Approximate values from a learned model

At the ML-r2SCAN+rVV10 level, P63/mmc Ti3AlC2(0001) on F-43m GaAs(111)B, fit 2 (remark: this method failed a lab check) shows a work of separation per unit area of 3.71 J/m2.
According to ML-r2SCAN+rVV10, cubic CdS(110) on a cubic TiPtSn(110) substrate (remark: this method failed a lab check) has a work of separation per unit area of 1.95 J/m2.
At the ML-r2SCAN+rVV10 level, tetragonal W2B(211) on a tetragonal SnO2(100) substrate (remark: this method failed a lab check) shows a work of separation per unit area of 2.95 J/m2.
At the ML-r2SCAN+rVV10 level, Fm-3m Al(100) on I-4 Cu2ZnGeTe4(001) (remark: this method failed a lab check) shows a work of separation per unit area of 1.21 J/m2.